None of the values below was calculated or measured; each is a machine-learned estimate of what the named method would yield. Some random noise has been added.

What does estimated r2SCAN give for the interfacial segregation energy (energy at the preferred interface site, taking the semiconductor interior as zero) of one Mg atom in place of a host Si atom in the interfacial region of Cd (hcp)/Si(110) (remark: an idealized interface)? -1.50 eV.
With the estimated r2SCAN functional, the interface segregation energy for the Be-on-Si substitution at the RuO2/SiGe(110) interface (remark: an idealized interface) works out to -2.2 eV.
Our estimated r2SCAN estimate of the dopant segregation energy (best interface site relative to the semiconductor interior, negative if the interface is preferred) for an interstitial Mo atom at the plane of contact between LaGa2 (relaxed from COD 8101139) and Si(110) (remark: an idealized interface) is about -2.1 eV.
For reference, the estimated r2SCAN segregation energy (negative when the best interface site is more stable than a site inside the semiconductor) for C occupying one Si site at the interface of Si(111) with an overlayer of TaRu (relaxed from COD 1523017) (remark: an idealized interface) is -0.7 eV.
For the segregation energy (best interface site versus semiconductor bulk, negative values favour pile-up) for the F_i defect at the Si(001) face beneath a layer of Zn (hcp) (remark: an idealized interface), the estimated r2SCAN value is -1.4 eV.
For one O atom in an interstitial position located at the Si(111)/Mo3Ge boundary (remark: an idealized interface), we find the estimated r2SCAN interfacial segregation energy to be about -0.1 eV.
For Bi on a host lattice site at the interface of Si(110) with an overlayer of Yb (fcc) (remark: an idealized interface), we find the estimated r2SCAN segregation energy (dopant energy at the best interface site minus that inside the semiconductor) to be -2.17 eV.
The interfacial dopant segregation energy that estimated r2SCAN assigns to substitutional C on the Si site at the interface that Si(001) forms with amorphous B0.9Hf0.1O1.55 (remark: an idealized interface; a learned potential made the glass) is -1.3 eV.
Question: For an interstitial F atom sitting between the Ti2Pd3 film and the Si(001) surface (remark: an idealized interface), what is the dopant segregation energy (positive if the dopant prefers the semiconductor interior to every interface site) in estimated r2SCAN? Answer: about -2.1 eV.
The energy of segregation (dopant at the optimal interface site minus dopant in the semiconductor) obtained with estimated r2SCAN for a substitutional B atom where Ru meets Ge(110) (remark: an idealized interface) is -1.0 eV.
Based on estimated r2SCAN, the segregation energy (energy change on moving the dopant from inside the semiconductor to its most stable interface site) for the Se_Si substitutional defect placed at the K-on-Si(001) interface (remark: an idealized interface) is estimated at -2.38 eV.
For the Er3Si5/Ge(110) heterointerface hosting Se substituting for Ge (remark: an idealized interface), we find the estimated r2SCAN dopant segregation energy (best interface site relative to the semiconductor interior, negative if the interface is preferred) to be -3.99 eV.
In estimated r2SCAN, the interface segregation energy associated with the W interstitial at the CoSi2 (fluorite type)/Ge(001) interface (remark: an idealized interface) is -4.9 eV.
Applied to substitutional Bi on the Si site at the interface between RhSi and Si(001) (remark: an idealized interface), estimated r2SCAN gives the interfacial segregation energy (energy at the preferred interface site, taking the semiconductor interior as zero) as -1.0 eV.
The minimum segregation energy (interface minus semiconductor interior, at the most favourable site) that estimated r2SCAN assigns to the TiAl (L10)/SiGe(110) interface with Bi occupying one Si site (remark: an idealized interface) is about -1.27 eV.
The estimated r2SCAN functional places the best-site segregation energy for Zr5Si3 (Mn5Si3 type) on Si(111) with an interstitial Nb atom at the interface (remark: an idealized interface) at -2.9 eV.
Using estimated r2SCAN, we find that the segregation energy per dopant atom for an interstitial Li atom where Zr meets Si(111) (remark: an idealized interface) is about -0.6 eV.
